According to an ML model of a dielectric-dependent hybrid with spin–orbit coupling, the junction between PbHfO3 and PbTiO3 grown on SrTiO3(001) (remark: this method failed a lab check) has a barrier height for holes going from the first layer to the second layer of -0.2 eV.